Machine-learning estimates, not calculations

monoclinic HfO2, La_Hf-Mn_i pair
functional: ML-HSE06
remark: shallow levels aren't counted
+2/+1 level relative to the VBM: 2.21 eV

monoclinic ZrO2, Sn_Zr-Zr_O complex
functional: ML-HSE06
remark: shallow levels aren't counted
position of the -1/-2 level above the VBM: 4.31 eV